Machine-learning estimates, not calculations

estimated r2SCAN+rVV10 predicts that CuGaS2(101) [I-42d] grown on BaNiF6(11-20) [R-3m] has an ideal work of separation of 0.66 J/m².

estimated r2SCAN+rVV10 gives ZrB2(10-11) [P6/mmm] grown on LuPd(100) [Pm-3m] an ideal work of separation of 2.97 J/m².

estimated r2SCAN+rVV10 gives Na2O(111) [Fm-3m] grown on RbDyO2(10-11) [R-3m] an ideal work of separation of 0.51 J/m².

estimated r2SCAN+rVV10 predicts that TaIr3(100) [Pm-3m] grown on PdGa(100) [P213] has an ideal work of separation of 3.7 J/m².

estimated r2SCAN+rVV10 gives LuNiSb(100) [F-43m] grown on RuSe2(100) [Pa-3] an ideal work of separation of 2.13 J/m².

estimated r2SCAN+rVV10 predicts that GaF3(10-14) [R-3c] grown on BiSe2(100) [C2/m] has an ideal work of separation of 0.72 J/m².

estimated r2SCAN+rVV10 predicts that K2MgH4(001) [I4/mmm] grown on InNbO4(010) [P2/c] has an ideal work of separation of 0.6 J/m².

estimated r2SCAN+rVV10 predicts that ScB2(10-11) [P6/mmm] grown on ScGe(111) [Cmcm] has an ideal work of separation of 2.64 J/m².

estimated r2SCAN+rVV10 predicts that SrZrO3(100) [Pm-3m] grown on BiInO3(110) [Pna21] has an ideal work of separation of 1.53 J/m².

estimated r2SCAN+rVV10 gives Bi(01-12) [R-3m] grown on Cu3NbS4(110) [P-43m] (remark: this method failed a lab check: work of separation) an ideal work of separation of 0.52 J/m².

estimated r2SCAN+rVV10 gives YPt2(100) [Fd-3m] grown on TiW(111) [Fd-3m] [bcc (111)] an ideal work of separation of 4.32 J/m².

estimated r2SCAN+rVV10 predicts that LaMg(110) [Pm-3m] grown on KHoS2(10-14) [R-3m] (remark: this method failed a lab check: work of separation) has an ideal work of separation of 1.21 J/m².

estimated r2SCAN+rVV10 gives Pm-3m LuPd(110) on P42/mnm MnF2(110) (remark: this method failed a lab check: work of separation) an ideal work of separation of 1.78 J/m².

estimated r2SCAN+rVV10 predicts that Si(100) [Fd-3m] grown on MgO2H2(0001) [P-3m1] has an ideal work of separation of 0.3 J/m².

estimated r2SCAN+rVV10 gives Fm-3m TaN(100) on Fm-3m LaSe(100) an ideal work of separation of 1.2 J/m².

estimated r2SCAN+rVV10 predicts that LiGa(111) [Fd-3m] grown on Bi4Se3(0001) [R-3m] has an ideal work of separation of 0.96 J/m².